Estimated by a model fitted to DFT

wurtzite ZnO, Nb_Zn-K_i complex
functional: ML-predicted HSE06
binding energy associated with Nb_Zn(+2) + K_i(+1) → Nb_Zn–K_i(+3): -0.89 eV

m-ZrO2, substitutional S on the O sublattice next to an O_i interstitial
functional: ML-estimated HSE06
remark: shallow levels aren't counted
energy of the 0/-2 transition above the valence band top: 3.01 eV

β-Ga2O3, Mo on Ga's site next to Te on O's site
functional: estimated HSE06
energy gain upon Mo_Ga(+3) + Te_O(+2) → Mo_Ga–Te_O(+5): -1.26 eV

polar orthorhombic HfO2, complex of a tungsten atom occupying a hafnium site and an extra, interstitial carbon atom
functional: estimated HSE06
E_B (neutral): 1.53 eV

wurtzite AlN, nearest-neighbor pair of Zr in place of one Al atom and substitutional Sn on the Al sublattice
functional: ML-predicted HSE06
binding energy when E_F lies at mid-gap: -0.55 eV

diamond cubic Si (space group Fd-3m), one Mn atom in an interstitial position immediately neighbouring Ge substituting for Si
functional: estimated HSE06
binding energy for Ge_Si(0) + Mn_i(0) → Ge_Si–Mn_i(0): 0.02 eV

zinc-blende InP, Ge_In-O_P pair
functional: ML-estimated HSE06
energy lowering upon pairing, Ge_In(+1) + O_P(0) → Ge_In–O_P(+1): 0.32 eV

bixbyite Sc2O3, interstitial Co atom in the +1 charge state
functional: ML-estimated r2SCAN
migration barrier: 1.36 eV

wurtzite GaN (space group P63mc), one F atom in place of a host N atom in the first coordination shell of one Sn atom in place of a host Ga atom
functional: estimated HSE06
remark: shallow levels aren't counted
ε(+3/+1) referenced to the valence band edge: 1.44 eV

4H-SiC, Zn atom occupying a C site paired with interstitial H
functional: ML-estimated HSE06
binding energy of the -1 complex: 2.4 eV

zinc-blende GaSb, +1 state of Cu substituting Ga and migrating via a Ga vacancy
functional: estimated r2SCAN
long-range migration barrier: 1.42 eV

Si2N2O, Al on interstitial sites, q = 0, orthorhombic
functional: ML-r2SCAN
migration enthalpy: 0.93 eV

ZnTe (space group F-43m), interstitial F immediately neighbouring the Al_Zn substitutional defect
functional: estimated HSE06
binding energy in the neutral charge state: 2.65 eV

crystalline InGaZnO4, with Ga and Zn ordered in rows, Hf_Ga-V_Zn complex
functional: surrogate HSE06
binding energy (Fermi level at mid-gap): 1.01 eV

germanium, Zn-on-Ge substitution as a nearest neighbour of a single Sn atom replacing Ge
functional: ML-HSE06
remark: shallow levels aren't counted
transition level above valence band (-1/-2): 0.18 eV

theta-Al2O3 (space group C2/m), nearest-neighbor pair of a Co_i interstitial and substitutional N on the O sublattice
functional: ML-estimated HSE06
binding energy of the complex formed via N_O(0) + Co_i(+1) → N_O–Co_i(+1): 1.6 eV